Surrogate-model predictions

ferroelectric orthorhombic HfO2, complex of a niobium atom occupying a hafnium lattice site and a lanthanum atom occupying a hafnium lattice site / surrogate HSE06 / binding energy Eb ((La(Hf)–Nb(Hf))⁻ formed from La(Hf)⁻ + Nb(Hf)⁰, isolated defects minus complex): 0.17 eV
3C-SiC [F-43m], Ca on C's site next to interstitial H / estimated HSE06 / binding energy Eb (EF = Ev + Eg/2, isolated defects minus complex): 1.92 eV